Estimates from a network trained on simulations for known or invented materials (not first-principles results).

intermetallic Hf₃ZrV₈ [R3m, No. 160] by ML-r²SCAN → ħω_p 2.5 eV
intermetallic BaAg₇Al₅ [C2, No. 5] by ML-r²SCAN → ħω_p 3.7 eV
HfRhBC [P4/nmm, No. 129] by ML-r²SCAN → ħω_p 3.8 eV
In2GaTe3S [P4/mmm] by ML-r2SCAN+rVV10 → ħω_p 3.8 eV
InSeTe₂ [C2/m, No. 12] by ML-r²SCAN → ħω_p 3.6 eV
intermetallic La₂CuGa₉ [P4/mmm, No. 123] by ML-r²SCAN → ħω_p 4.3 eV
La₈Fe₁₆Si₇Sn₈P [R3m, No. 160] by ML-r²SCAN → ħω_p 1.2 eV
Ti2Co3Ir2 [R-3m] by ML-r²SCAN → ħω_p 3.1 eV
Y2ZrHfP4 [P2/m] by ML-r²SCAN → ħω_p 5.0 eV
YNi2Si [Pnma] by ML-r²SCAN → ħω_p 2.4 eV
intermetallic Sc₂RuZn₃ [R3̄m, No. 166] by ML-r²SCAN → ħω_p 4.5 eV
intermetallic BaSr₆Al [Amm2, No. 38] by ML-r²SCAN → ħω_p 1.5 eV